Surrogate-model predictions

ML-r²SCAN+rVV10 gives the InF$_3$ (0001)/TlAgTe (001) interface an ideal work of separation (W$_{sep}$) of 0.5 J m-2. ML-r²SCAN+rVV10 predicts that the LuIr$_2$ (100)/Ge$_2$ON$_2$ (110) interface (remark: this method failed a lab check: work of separation) has an ideal work of separation (W$_{sep}$) of 3.8 J m-2. ML-r²SCAN+rVV10 predicts that the C-terminated antiperovskite-type Ti$_3$AlC (111)–Pd (111) interface (remark: this method has passed no lab check, and failed one on pairs that react) has a separation work of 4.4 J m-2. ML-r²SCAN+rVV10 gives the Zr$_3$AlN (010)/PtGe$_2$ (101) interface an ideal work of separation (W$_{sep}$) of 3.9 J m-2. ML-r²SCAN+rVV10 gives P42/mnm MgF2(110) on P-3m1 SnS2(0001) an ideal work of separation (W$_{sep}$) of 0.2 J m-2. ML-r²SCAN+rVV10 predicts that P63/mmc Ru(10-10) on Cmcm NbB(001) has an ideal work of separation (W$_{sep}$) of 6.2 J m-2. ML-r²SCAN+rVV10 gives the TmNiSb (100)/TiO$_2$ (100) (P4$_2$/mnm) interface an ideal work of separation (W$_{sep}$) of 1.5 J m-2. ML-r²SCAN+rVV10 gives the VN (100)/LaPt$_2$ (111) interface an ideal work of separation (W$_{sep}$) of 2.1 J m-2. ML-r²SCAN+rVV10 predicts that the CuTe (001)/PdCu$_3$ (111) interface has an ideal work of separation (W$_{sep}$) of 1.2 J m-2. ML-r²SCAN+rVV10 predicts that I4/mmm ZrH2(101) on P63/mmc Ti3Al(20-21) has an ideal work of separation (W$_{sep}$) of 2.9 J m-2. ML-r²SCAN+rVV10 predicts that the ZrNi$_3$ (10$\bar{1}$0)/Cr$_5$B$_3$ (001) interface has an ideal work of separation (W$_{sep}$) of 5.1 J m-2. ML-r²SCAN+rVV10 predicts that Pm-3m VTc(110) on Fdd2 Sr3P4(100) (remark: this method failed a lab check: work of separation) has an ideal work of separation (W$_{sep}$) of 2.8 J m-2.